Approximate values: calculated results with some random noise added.

Estimated energy to transfer the dopant from the Al0.25Ga0.75As interior to the interface for bismuth occupying the arsenic site at the boundary between the Al0.25Ga0.75As layer and the underlying GaAs(001) (0.78×10¹⁴ per cm²) (approximate DFT (r2SCAN)): about -0.1 eV.
Note that the approximate hybrid DFT (HSE06) E(impurity at interface) − E(impurity in bulk Ge) for interstitial Li at the Ge/Si(110) interface (1.59×10¹⁴ per cm²) is -0.04 eV.
Modelling C in place of Ge or Si at the interface of Ge on Si(001) (1.69×10¹⁴ per cm²) with approximate hybrid DFT (HSE06), one finds that the E(impurity at interface) − E(impurity in bulk Ge) is -0.37 eV.
Method: approximate DFT (r2SCAN); property: energy to transfer the dopant from the In0.25Ga0.75N interior to the interface; structure: oxygen occupying the nitrogen site at the boundary between the In0.25Ga0.75N layer and the underlying GaN(0001) (0.95×10¹⁴ per cm²); value: -0.08 eV.
Checked the approximate DFT (r2SCAN) energy to transfer the dopant from the Al0.25Ga0.75As interior to the interface for the Cd-on-Al or Cd-on-Ga substitutional defect at the interface of Al0.25Ga0.75As on (001) GaAs (1.56×10¹⁴ per cm²) and got -0.09 eV.
Evaluating the E(impurity at interface) − E(impurity in bulk Si) for the Si-on-Si0.75Ge0.25(001) heterojunction with Mg incorporated on an interfacial Ge or Si lattice site (1.66×10¹⁴ per cm²) (remark: the alloy is an ordered stand-in) with approximate hybrid DFT (HSE06) gives -0.22 eV.
As for arsenic occupying Ge or Si lattice sites at the interface of Si0.5Ge0.5 on (110)-oriented silicon (1.19×10¹⁴ per cm²) (remark: the alloy is an ordered stand-in), the E(impurity at interface) − E(impurity in bulk Si) with approximate hybrid DFT (HSE06) comes out at about 0.02 eV.
The E(impurity at interface) − E(impurity in bulk Si) that approximate DFT (r2SCAN) assigns to Sb in place of Ge or Si at the interface of Si0.75Ge0.25 on Si(110) (0.6×10¹⁴ per cm²) (remark: the alloy is an ordered stand-in) is about -0.07 eV.
For the energy to transfer the dopant from the Si0.25Ge0.75 interior to the interface of interstitial Br at the Ge/Si0.25Ge0.75(001) interface (1.59×10¹⁴ per cm²) (remark: the alloy is an ordered stand-in), approximate hybrid DFT (HSE06) yields -0.2 eV.
Note that the approximate DFT (r2SCAN) energy to transfer the dopant from the GaP interior to the interface for F_i at the GaP/Si(001) heterointerface (1.69×10¹⁴ per cm²) is about -0.53 eV.
The table lists the approximate hybrid DFT (HSE06) energy to transfer the dopant from the Si0.75Ge0.25 interior to the interface for O_i at the Si0.75Ge0.25/Si(001) heterointerface (1.69×10¹⁴ per cm²) (remark: the alloy is an ordered stand-in; a nearly equal site gives another shift) as about 0.04 eV.
Approximate DFT (r2SCAN) predicts the E(impurity at interface) − E(impurity in bulk Ge) for substitutional Si on the Ge site at the GaAs/Ge(001) interface (1.55×10¹⁴ per cm²) to be about -0.1 eV.
For O as an interstitial at the interface of Si0.5Ge0.5 on Si(111) (1.95×10¹⁴ per cm²) (remark: the alloy is an ordered stand-in), approximate hybrid DFT (HSE06) gives the energy to transfer the dopant from the Si0.5Ge0.5 interior to the interface as 0.04 eV.
The E(impurity at interface) − E(impurity in bulk Si) for Sn in place of Ge or Si at the interface of Si0.5Ge0.5 on Si(001) (1.69×10¹⁴ per cm²) (remark: the alloy is an ordered stand-in), according to approximate DFT (r2SCAN), is -0.02 eV.
Based on approximate hybrid DFT (HSE06), the E(impurity at interface) − E(impurity in bulk Si) for phosphorus occupying Ge or Si lattice sites at the interface of Si0.5Ge0.5 on (001)-oriented silicon (1.69×10¹⁴ per cm²) (remark: the alloy is an ordered stand-in) is estimated at -0.03 eV.
Note on Ge in place of Ga or In at the interface of In0.25Ga0.75As on GaAs(001) (1.56×10¹⁴ per cm²): energy to transfer the dopant from the In0.25Ga0.75As interior to the interface with approximate hybrid DFT (HSE06) is about 0.06 eV.
[approximate hybrid DFT (HSE06)] The energy to transfer the dopant from the Si0.75Ge0.25 interior to the interface for interstitial Cl at the Si/Si0.75Ge0.25(001) interface (1.66×10¹⁴ per cm²) (remark: the alloy is an ordered stand-in) is about -0.09 eV.
For a system consisting of Sb in place of Ge or Si at the interface of Ge on Si(110) (1.59×10¹⁴ per cm²), the approximate DFT (r2SCAN) E(impurity at interface) − E(impurity in bulk Si) is 0.0 eV.
